Estimated by a model fitted to DFT

surrogate r2SCAN+rVV10 predicts that orthorhombic AlGaN2(100) [wurtzite (11-20)] deposited on tetragonal NiSi3P4(100) has a work of separation of 1.4 J/m². surrogate r2SCAN+rVV10 gives cubic FeRh(110) deposited on cubic Sc2O3(110) (remark: this method failed a lab check: work of separation) a work of separation of 1.53 J/m². surrogate r2SCAN+rVV10 gives I4/mmm MoSi2(101) on Pm-3m YAg(111) a work of separation of 3.24 J/m². surrogate r2SCAN+rVV10 gives Cu(111) on Mo-ended Mo2B(001) (CuAl2 structure) (remark: this method has passed no lab check, and failed one on pairs that react) a work of separation of 4.02 J/m². surrogate r2SCAN+rVV10 gives layered LiNbO2(0001) deposited on B1 MgO(100) a work of separation of 0.84 J/m². surrogate r2SCAN+rVV10 predicts that Pd(111) on TaN-ended TaN(0001) (ε-TaN structure) (remark: this method has passed no lab check, and failed one on pairs that react) has a work of separation of 2.49 J/m². surrogate r2SCAN+rVV10 gives Li(110) on Ta-terminated Ta2N(10−11) (remark: this method has passed no lab check, and failed one on pairs that react) a work of separation of 2.55 J/m². surrogate r2SCAN+rVV10 predicts that rhombohedral SrSn2As2(0001) deposited on cubic TbHg(110) has a work of separation of 1.17 J/m².